Learned estimates of DFT results for materials that may not exist (not first-principles results):

ML-r2SCAN with HSE06's shift run on HfNbSiAlON glass (22.5 at.% Hf, 5.7 at.% Nb, 3.9 at.% Si, 3.6 at.% Al, 48.3 at.% O and 16.1 at.% N) (remark: a learned potential made the glass; this method failed a lab check) finished: estimated Tauc gap energy ET = 3.51 eV
ML-r2SCAN with HSE06's shift run on zirconium yttrium lanthanum lutetium oxide glass (Y/(Zr+Y+La+Lu) = 0.21, La/(Zr+Y+La+Lu) = 0.16, Lu/(Zr+Y+La+Lu) = 0.15) (remark: a learned potential made the glass; this method failed a lab check) finished: estimated Tauc gap energy ET = 5.22 eV
ML-r2SCAN with HSE06's shift run on Ag–Ga–Si–Te glass (30 at.% Ag, 4 at.% Ga, 28 at.% Si and 38 at.% Te) (remark: a learned potential made the glass; this method failed a lab check) finished: estimated Tauc gap energy ET = 0.65 eV
ML-r2SCAN with HSE06's shift run on amorphous Si84Zr16 oxide (remark: a learned potential made the glass; this method failed a lab check) finished: estimated Tauc gap energy ET = 6.11 eV
ML-r2SCAN with HSE06's shift run on Ge–Te–Se glass (38 at.% Ge, 48 at.% Te and 14 at.% Se) (remark: a learned potential made the glass; this method failed a lab check) finished: estimated Tauc gap energy ET = 0.55 eV
ML-r2SCAN with HSE06's shift run on tantalum zirconium lanthanum oxide glass (Zr/(Ta+Zr+La) = 0.25, La/(Ta+Zr+La) = 0.23) (remark: a learned potential made the glass; this method failed a lab check) finished: estimated Tauc gap energy ET = 4.91 eV
ML-r2SCAN with HSE06's shift run on bismuth niobium oxide glass (Nb/(Bi+Nb) = 0.47) (remark: a learned potential made the glass; this method failed a lab check) finished: estimated Tauc gap energy ET = 3.73 eV
ML-r2SCAN with HSE06's shift run on amorphous La60Ti30Y10 oxide (remark: a learned potential made the glass; this method failed a lab check) finished: estimated Tauc gap energy ET = 4.69 eV
ML-r2SCAN with HSE06's shift run on Si–P–Se–S glass (21 at.% Si, 16 at.% P, 33 at.% Se and 30 at.% S) (remark: a learned potential made the glass; this method failed a lab check) finished: estimated Tauc gap energy ET = 2.40 eV
ML-r2SCAN with HSE06's shift run on MgZnON glass (39.7 at.% Mg, 14 at.% Zn, 31.5 at.% O and 14.8 at.% N) (remark: a learned potential made the glass; this method failed a lab check) finished: estimated Tauc gap energy ET = 2.47 eV
ML-r2SCAN with HSE06's shift run on amorphous S54Ca35Ga11 oxide (remark: a learned potential made the glass; this method failed a lab check) finished: estimated Tauc gap energy ET = 6.42 eV
ML-r2SCAN with HSE06's shift run on amorphous Hf75Al20Sc5 oxynitride with 6% N (remark: a learned potential made the glass; this method failed a lab check) finished: estimated Tauc gap energy ET = 4.71 eV